Approximate values from a learned model (not calculations).

Sr₄Mg₆ZrS₃O₉ [P1̄] | ML-r²SCAN | m*h,∥c: 3.7 m₀
Hf7In7Co10Sb8PdRh7 [I-4m2] | ML-r²SCAN | AU: 0.064